Machine-learning estimates, not calculations

Calculations on R3m MoS2(0001) on Fm-3m GeTe(100) with surrogate r2SCAN+rVV10 yield an ideal work of separation (W_sep) of 0.33 J m-2. With surrogate r2SCAN+rVV10, we obtain for Fd-3m LaMg2(111) on P213 CoSi(100) an ideal work of separation (W_sep) of 2.91 J m-2. With surrogate r2SCAN+rVV10, we obtain for a Ru(0001)/NaBr(110) junction (remark: this method failed a lab check: work of separation) an ideal work of separation (W_sep) of 0.74 J m-2. With surrogate r2SCAN+rVV10, we obtain for a Sb(0001)/AgCl(100) junction (remark: this method failed a lab check: work of separation) an ideal work of separation (W_sep) of 0.56 J m-2. Calculations on Pnma Ir3Si4(100) on Pnma Ir2Si(001) with surrogate r2SCAN+rVV10 yield an ideal work of separation (W_sep) of 3.96 J m-2. Calculations on a HoTl(110)/LaRh2(110) junction with surrogate r2SCAN+rVV10 yield an ideal work of separation (W_sep) of 3.14 J m-2. Calculations on Pm-3m MgAu(111) on P63mc PbI2(0001) with surrogate r2SCAN+rVV10 (remark: this method failed a lab check: work of separation) yield an ideal work of separation (W_sep) of 0.35 J m-2. Calculations on Pbcn W2C(101) on Fm-3m TiN(100) with surrogate r2SCAN+rVV10 yield an ideal work of separation (W_sep) of 3.28 J m-2. Calculations on a CoAl(100)/NbAs(103) junction with surrogate r2SCAN+rVV10 yield an ideal work of separation (W_sep) of 4.18 J m-2. Calculations on a CoPt(101)/Zn(0001) junction with surrogate r2SCAN+rVV10 yield an ideal work of separation (W_sep) of 3.27 J m-2. Calculations on P63mc GaN(11-20) on P4/nmm CaHCl(001) with surrogate r2SCAN+rVV10 yield an ideal work of separation (W_sep) of 0.92 J m-2. Calculations on P63/m Si3N4(10-10) on P-3m1 BaMg2As2(0001) with surrogate r2SCAN+rVV10 yield an ideal work of separation (W_sep) of 1.89 J m-2. With surrogate r2SCAN+rVV10, we obtain for a Pd(111)/Ir2P(110) junction an ideal work of separation (W_sep) of 3.7 J m-2. Calculations on the rutile-type TiO2(101)–K(110) interface with surrogate r2SCAN+rVV10 (remark: this method failed a lab check: a work of adhesion's change between two substrates) yield a separation work of 0.92 J m-2. With surrogate r2SCAN+rVV10, we obtain for Fd-3m ZrMo2(110) on Im-3m Ir3Ge7(110) an ideal work of separation (W_sep) of 4 J m-2. With surrogate r2SCAN+rVV10, we obtain for I4/mmm ZrH2(101) on P4/nmm ThOSe(001) (remark: this method failed a lab check: work of separation) an ideal work of separation (W_sep) of 0.78 J m-2. With surrogate r2SCAN+rVV10, we obtain for P63/mmc Sc2O2S(0001) on Fdd2 Ba3P4(100) an ideal work of separation (W_sep) of 0.83 J m-2. Calculations on the Ta-terminated Ta2AlC(0001)–TiAl(101) interface with surrogate r2SCAN+rVV10 (remark: this method has passed no lab check, and failed one on pairs that react) yield a separation work of 4.42 J m-2. Calculations on a Zr9S2(001)/hexagonal CdS(11-20) junction with surrogate r2SCAN+rVV10 (remark: this method failed a lab check: work of separation) yield an ideal work of separation (W_sep) of 2.77 J m-2. With surrogate r2SCAN+rVV10, we obtain for P63mc CdSe(0001)A on P63/mmc Al5C3N(0001) an ideal work of separation (W_sep) of 0.42 J m-2. Calculations on Li(110) on LaScO3(100) (orthorhombic perovskite structure) with surrogate r2SCAN+rVV10 (remark: this method failed a lab check: a work of adhesion's change between two substrates) yield a separation work of 1.19 J m-2. Calculations on an IrO2(100)/BiGaO3(001) junction with surrogate r2SCAN+rVV10 (remark: this method failed a lab check: work of separation) yield an ideal work of separation (W_sep) of 1.59 J m-2. Calculations on a NdSb(100)/YIr2(111) junction with surrogate r2SCAN+rVV10 yield an ideal work of separation (W_sep) of 2.28 J m-2. With surrogate r2SCAN+rVV10, we obtain for a PtSn2(110)/Nb2B3(010) junction an ideal work of separation (W_sep) of 2.83 J m-2.